# A fitted model's guesses for real and hypothetical materials (not simulated directly)

* tetragonal Cs<sub>4</sub>S<sub>3</sub>Sn (P4/ncc, No. 130): ML-r2SCAN+rVV10 hole mass 2.05 m_e